None of the values below was calculated or measured; each is a machine-learned estimate of what the named method would yield. Some random noise has been added.

With the ML-r2SCAN+rVV10 functional, the separation energy per unit area (after relaxation, impurity kept on the side that minimizes the energy) for Ag(001)/CuAl2-type Ta2B(101) with O at a dose of 9.2e14 cm^-2 between film and substrate (remark: this method has passed no lab check, and failed one on pairs that react) works out to about 1.0 J/m2.
Method: ML-r2SCAN+rVV10; property: relaxed work of adhesion; structure: Pt(001) in contact with SrMoO4(112) (scheelite structure) across an interface containing 11.2 atoms of P per square nanometre (remark: this method failed a lab check: a work of adhesion's change between two substrates); value: 0.4 J/m².
If ML-r2SCAN is used for the RuAl(110)/NaCl(110) (rock salt structure) junction incorporating a sheet density of 1.4e15 Cr atoms per cm² (remark: not checked against measurements), the resulting relaxed work of separation (impurity left on the energetically preferred surface) is about 0.6 J/m².
ML-r2SCAN puts the work of separation (relaxed separated slabs minus the joined interface, per unit area, with the impurity on its preferred side) for Sb(0001) deposited over Cr impurities at 1.3e15 cm⁻² on MnP-type NiGe(011) (remark: not checked against measurements) at 1.6 J/m2.
For reference, the ML-r2SCAN+rVV10 relaxed separation work for FeB-type TiSi(210) coated with TiN(001), with C at 8.2 atoms per nm² at the boundary (remark: this method has passed no lab check, and failed one on pairs that react) is 1.4 J/m².
